ML estimates for known or invented materials.

Y$_{3}$ONS$_{2}$ in C2/m, monoclinic was studied in ML-r2SCAN, where its isochoric specific heat at 298 K equals 0.42 J/(g K). Within ML-r2SCAN, Cs$_{2}$Ba$_{6}$HfZrCuPd in P1, triclinic is found to have an isochoric specific heat at 298 K of 0.20 J/(g K). Within ML-r2SCAN, Cd$_{2}$Ti$_{3}$O$_{8}$ in C2/m, monoclinic is found to have an isochoric specific heat at 298 K of 0.50 J/(g K). Within ML-r²SCAN+rVV10, Mg$_{2}$Cd$_{2}$SSe$_{3}$ in C2, monoclinic is found to have an isochoric specific heat at 298 K of 0.34 J/(g K). Within ML-r2SCAN, Sr4Lu2Hf2ZnO12 in P-1 is found to have an isochoric specific heat at 298 K of 0.33 J/(g K). K2O2H2SeBr4 in Cmc21 was studied in ML-r2SCAN, where its isochoric specific heat at 298 K equals 0.45 J/(g K). Within ML-r²SCAN+rVV10, RbAs in P6$_{3}$/mcm, hexagonal is found to have an isochoric specific heat at 298 K of 0.30 J/(g K). Within ML-r2SCAN, HfW in Amm2, orthorhombic is found to have an isochoric specific heat at 298 K of 0.13 J/(g K). FrSc$_{5}$Cu$_{2}$S$_{9}$ in P1, triclinic was studied in ML-r2SCAN, where its isochoric specific heat at 298 K equals 0.45 J/(g K). Within ML-r2SCAN, RbP$_{5}$S$_{8}$ in Cmmm, orthorhombic is found to have an isochoric specific heat at 298 K of 0.59 J/(g K). Zn$_{3}$Co$_{2}$Sn$_{3}$N$_{6}$ in Cm, monoclinic was studied in ML-r2SCAN, where its isochoric specific heat at 298 K equals 0.37 J/(g K). Within ML-r²SCAN+rVV10, C$_{4}$H$_{12}$N$_{2}$S$_{2}$Mg in C2/c, monoclinic is found to have an isochoric specific heat at 298 K of 1.2 J/(g K). Within ML-r2SCAN, LaIrGe$_{2}$ in Immm, orthorhombic is found to have an isochoric specific heat at 298 K of 0.20 J/(g K). Within ML-r2SCAN, Ti$_{11}$MoPd$_{14}$ in Fd$\bar{3}$m, cubic is found to have an isochoric specific heat at 298 K of 0.29 J/(g K). Sr$_{2}$LaAgSe$_{4}$ in P2/m, monoclinic was studied in ML-r²SCAN+rVV10, where its isochoric specific heat at 298 K equals 0.26 J/(g K). V2AuC in P63/mmc was studied in ML-r2SCAN, where its isochoric specific heat at 298 K equals 0.26 J/(g K). perovskite DyGaO$_{3}$ was studied in ML-r2SCAN, where its isochoric specific heat at 298 K equals 0.35 J/(g K). Within ML-r2SCAN, Mg$_{3}$Sc$_{10}$Ga$_{15}$Co$_{6}$ in Cmcm, orthorhombic is found to have an isochoric specific heat at 298 K of 0.41 J/(g K). Within ML-r²SCAN+U, BaNi(CO3)2 in R-3m is found to have an isochoric specific heat at 298 K of 0.51 J/(g K). K$_{3}$MgTi$_{7}$O$_{16}$ in P1, triclinic was studied in ML-r²SCAN+U, where its isochoric specific heat at 298 K equals 0.70 J/(g K). Within ML-r2SCAN, CaCd$_{4}$O$_{5}$ in I4/m, tetragonal is found to have an isochoric specific heat at 298 K of 0.38 J/(g K). Within ML-r2SCAN, KHfON in Pca21 is found to have an isochoric specific heat at 298 K of 0.33 J/(g K). Ta$_{2}$AgC in P6$_{3}$/mmc, hexagonal was studied in ML-r2SCAN, where its isochoric specific heat at 298 K equals 0.17 J/(g K). BaMgC in Pnma was studied in ML-r2SCAN, where its isochoric specific heat at 298 K equals 0.38 J/(g K). Sr$_{2}$GaGeP in P2$_{1}$/m, monoclinic was studied in ML-r²SCAN+rVV10, where its isochoric specific heat at 298 K equals 0.34 J/(g K). Y$_{2}$BiInO$_{6}$ in R$\bar{3}$, rhombohedral was studied in ML-r2SCAN, where its isochoric specific heat at 298 K equals 0.35 J/(g K). Within ML-r²SCAN+rVV10, RbNaMgInBr$_{5}$ in P6$_{3}$/mmc, hexagonal is found to have an isochoric specific heat at 298 K of 0.34 J/(g K). Within ML-r²SCAN+rVV10, SrZn$_{2}$Sb$_{2}$ in Pnma, orthorhombic is found to have an isochoric specific heat at 298 K of 0.26 J/(g K). Cu$_{7}$Si in Fm$\bar{3}$m, cubic was studied in ML-r2SCAN, where its isochoric specific heat at 298 K equals 0.39 J/(g K). TaMn$_{2}$NbF$_{12}$ in P$\bar{1}$, triclinic was studied in ML-r²SCAN+rVV10, where its isochoric specific heat at 298 K equals 0.56 J/(g K). Hf$_{3}$Au$_{4}$ in Immm, orthorhombic was studied in ML-r2SCAN, where its isochoric specific heat at 298 K equals 0.13 J/(g K). Within ML-r²SCAN+U, GdAlTiO$_{5}$ in P$\bar{1}$, triclinic is found to have an isochoric specific heat at 298 K of 0.46 J/(g K).